## Ag<sub>4</sub>CoGe<sub>2</sub>S<sub>7</sub> (C2, #5), evaluated at temperature T = 300 K
ML-r2SCAN results
thermal diffusivity of the lattice: 0.298 mm²/s

## La<sub>2</sub>ScZn<sub>9</sub>Sn<sub>4</sub>Pt (P6<sub>3</sub>mc, #186)
ML-r2SCAN results
C<sub>abs</sub>/V of a small sphere in water (700–1350 nm): 3.65 μm²/μm³

## Ba<sub>2</sub>PtTiO<sub>6</sub> (Fm-3m, #225)
ML-r²SCAN+rVV10 shifted to the HSE06 gap results
predicted blueshift of the absorption onset from the bandgap: 0.361 eV

## Ag<sub>2</sub>WO<sub>4</sub> (Fd-3m, #227)
ML-r²SCAN+U results
density ρ: 7.51 g/cm³